Throughout this document, values are a machine-learned model's estimates of what the named functional would produce, not calculations or measurements. Some random noise has been added.

For the relaxed film-substrate work of separation for Cu(111) on B-terminated Mo2B(001) (CuAl2 structure) with H at 9.8 atoms per nm² between them (remark: this method has passed no lab check, and failed one on pairs that react), the surrogate r2SCAN+rVV10 value is about 2.28 J m⁻².
In the surrogate r2SCAN description of N-terminated TaN(0001) (tungsten carbide structure) covered first with 12.8 atoms of B per square nanometre and then with CuZn(110) (remark: not checked against measurements), the impurity-modified work of separation is about 1.75 J m⁻².
In surrogate r2SCAN+rVV10, the work of separation after relaxation associated with Au(111) deposited over a sheet density of 1.1e15 B atoms per cm² on V-terminated SrVO3(001) (cubic perovskite structure) (remark: this method has passed no lab check, and failed one on pairs that react) is about 2.0 J m⁻².
For the work of separation after relaxation for a layer of NiAl(110) on a substrate of TiC(110) (rock salt structure) with a sheet density of 2.5e14 S atoms per cm² sandwiched between them (remark: not checked against measurements), the surrogate r2SCAN value is 2.5 J m⁻².
Our surrogate r2SCAN+rVV10 estimate of the relaxed separation work for Co(0001) on VB(111) (CrB structure) with F at an areal density of 7.2 nm^-2 between them (remark: this method has passed no lab check, and failed one on pairs that react) is 1.39 J m⁻².
We consider the interface between Ag(111) and PtCoO2(01-12) (delafossite structure) containing an amount of B equivalent to 0.17 ML (remark: not checked against measurements), for which the surrogate r2SCAN interfacial work of separation is 1.0 J m⁻².
Note that the surrogate r2SCAN relaxed work of separation for the interface between Sn(100) and HfGeO4(001) (scheelite structure) containing 2.1 atoms/nm² of F (remark: not checked against measurements) is 0.5 J m⁻².
In this work, the relaxed adhesion energy (work per area to split the interface, minimized over which surface keeps the impurity) for an overlayer of Al3Sc(111) on HfSi(210) (FeB structure) with Cl impurities at 4.7e14 cm⁻² at the buried interface (remark: this method has passed no lab check, and failed one on pairs that react) at the surrogate r2SCAN+rVV10 level is 0.8 J m⁻².
The surrogate r2SCAN number for the work of adhesion (energy per area to part the interface into relaxed surfaces, leaving the impurity where the energy is lower) of the CuZn(110)/CoSi(110) (FeSi structure) stack with F at a dose of 9.2e14 cm^-2 between the layers (remark: not checked against measurements) is 0.1 J m⁻².
This section concerns an overlayer of CuZn(110) on TaSi2(11-21) (C40 structure) with 13.9 atoms of Zr per square nanometre at the buried interface (remark: not checked against measurements), whose relaxed work of separation (impurity left on the energetically preferred surface) in surrogate r2SCAN is about 2.7 J m⁻².
As for Mg(0001) on MgO(001) (rock salt structure) with 8.3 atoms of Zr per square nanometre between them (remark: not checked against measurements), the work of adhesion (energy per area to part the interface into relaxed surfaces, leaving the impurity where the energy is lower) with surrogate r2SCAN comes out at 1.31 J m⁻².
What does surrogate r2SCAN+rVV10 give for the interfacial work of separation (both surfaces relaxed, impurity retained by the one that binds it more strongly) of the Ir(111)-on-MoB2(01-12) (rhombohedral MoB2 structure) interface carrying 5.8e14 atoms/cm² of N (remark: this method has passed no lab check, and failed one on pairs that react)? about 2.9 J m⁻².
Property: work of separation after relaxation; system: the interface between Co(0001) and Y2SiO5(001) (X2 oxyorthosilicate structure) containing 9.3e14 Cl atoms per square centimetre (remark: this method failed a lab check: a work of adhesion's change between two substrates); surrogate r2SCAN+rVV10 value: about 0.61 J m⁻².
Next is the Mg(0001)/CaF2(111) (fluorite structure) stack with 10.5 F atoms per square nanometre between the layers (remark: this method failed a lab check: a work of adhesion's change between two substrates), where surrogate r2SCAN+rVV10 puts the separation energy per unit area (after relaxation, impurity kept on the side that minimizes the energy) at 0.50 J m⁻².
For Pt(001) in contact with PtCoO2(11-20) (delafossite structure) across an interface containing an amount of C equivalent to 0.82 ML (remark: not checked against measurements), the surrogate r2SCAN relaxed work of separation is 2.0 J m⁻².
Entry for Ir(111) on ZrO2(-111) (baddeleyite structure) with S at an areal density of 4.5 nm^-2 trapped beneath the film (remark: not checked against measurements): surrogate r2SCAN work of separation = 0.1 J m⁻².
The surrogate r2SCAN+rVV10 data give the relaxed film-substrate work of separation for the Ce(001)/Zr-terminated ZrB2(0001) (aluminium diboride structure) interface with S at a dose of 9.6e14 cm^-2 (remark: this method has passed no lab check, and failed one on pairs that react) as 2.3 J m⁻².
In the surrogate r2SCAN+rVV10 description of the interface between Cu(001) and C-terminated WC(0001) (tungsten carbide structure) containing 7.8 atoms/nm² of Mg (remark: this method has passed no lab check, and failed one on pairs that react), the impurity-modified work of separation is 2.29 J m⁻².
